A machine-learned model estimated all of the following values to approximate the stated functional; they are not calculations or measurements. Some random noise has been added.

In this work, the work of adhesion (energy per area to part the interface into relaxed surfaces, leaving the impurity where the energy is lower) for Sn(100)/TiSi(001) (FeB structure) with F at 11.3 atoms per nm² between film and substrate (remark: this method has passed no lab check, and failed one on pairs that react) at the ML-predicted r2SCAN+rVV10 level is about 0.60 J/m².
For Ir(111) on rock salt-type KCl(001) with 8.2 atoms of N per square nanometre trapped beneath the film (remark: this method failed a lab check: a work of adhesion's change between two substrates), we find the ML-predicted r2SCAN+rVV10 work of separation (relaxed separated slabs minus the joined interface, per unit area, with the impurity on its preferred side) to be 0.4 J/m2.
For a system consisting of Sn(100) bonded to B-ended ScB2(0001) (aluminium diboride structure) with Zr at 1/4 monolayer coverage in between (remark: not checked against measurements), the ML-predicted r2SCAN separation energy per unit area (after relaxation, impurity kept on the side that minimizes the energy) is about 1.86 J/m2.
The ML-predicted r2SCAN+rVV10 work of separation after relaxation for the W(110)-on-quartz-type SiO2(0001) interface carrying Al at an areal density of 12.2 nm^-2 (remark: this method failed a lab check: a work of adhesion's change between two substrates) is 0.3 J/m².
